- SiGe(001) covered by Ti3Au: ML-DFT (r2SCAN) interface energy 0.05 J/m²
- amorphous SiO2/HfO2 gate stack with 75% Sc–25% Zr oxide dipole layer: ML-DFT (r2SCAN) (remark: a learned potential made the glass; this method failed a lab check; the HfO2 is largely crystalline) threshold voltage shift -0.099 V
- RbTlZrS3 in P21/m: ML-r2SCAN+rVV10 estimated band gap Eg 1.36 eV
- LiZrNbO5 in Pnma: ML-DFT (r2SCAN) G 50 GPa